In3Ni3Br5F10 (space group P-1), temperature: 300 by ML-DFT (r2SCAN) → direction-averaged phonon thermal conductivity of the isotopically pure crystal at 300 K from the Boltzmann transport equation with r2SCAN 2.3 W/m·K
amorphous Al40Si37Ge23 oxide by ML-r²SCAN+rVV10 (remark: a learned potential made the glass) → Young's modulus E 79 GPa
NiSi2(110)/1L-Bi2Se3 by ML-r²SCAN+rVV10 → work of adhesion W_adh for rigid separation 0.4 J m⁻²
monoclinic BaB2O3(OH)2 (space group Cm) by ML-hybrid DFT (HSE06) → estimated band-gap energy 6.9 eV
trigonal VNi2 (01-13) surface (space group P-3m1) by ML-r²SCAN+rVV10 → workfunction 4.8 eV
60Bi2O3·40La2O3 glass by ML-r²SCAN with HSE06's shift (remark: a learned potential made the glass; this method failed a lab check) → estimated band gap energy by the Tauc method 3.2 eV
tetragonal Li2CdZnBi2 (110) surface (space group P-4m2) by ML-r²SCAN+rVV10 → surface energy σ 0.5 J m⁻²
6H-SiC(0001) covered by TaGe2 by ML-r²SCAN with HSE06 band edges (remark: this method failed a lab check) → n-type Schottky barrier 1.1 eV
Mo(110) in contact with CaO(001) (rock salt type) by ML-r²SCAN+rVV10 with HSE06 band edges → n-type Schottky barrier 2.0 eV
orthorhombic Ti3MnZn2WO11 (space group P2_12_12_1) by ML-r²SCAN+U and HSE06 → static dielectric constant ε0 25
tetragonal Al2SiTe (space group I-42d), Te-site N by ML-r²SCAN+rVV10 with HSE06 band edges (remark: further charges may be stable) → (0/-1) CTL above the VBM 0.0 eV
triclinic AgPS4 (space group P-1) by ML-DFT (r2SCAN) → estimated band-gap energy 0.7 eV